Approximate values from a learned model for real and hypothetical materials.

We ran ML-DFT-r2SCAN on a neutral vacancy on the lanthanum sublattice in Ba₂La₂S₄Te₃ (Cmmm) (La-rich) and found that its formation energy is 7.63 eV. We ran ML-DD-RSH-CAM on a carbon-for-phosphorus substitution in P₃ReSi₃ (R3m) (remark: further charges may be stable) and found that its (0/-) CTL above the VBM is 0.11 eV. We ran ML-DFT-r2SCAN on ordered W₀.₅Mo₀.₅B₂ (C2/m) and found that its K_0 is 322 GPa. When Br₆FeMn (C2/c) is calculated with ML-DFT-HSE06, the estimated band-gap energy is 1.24 eV.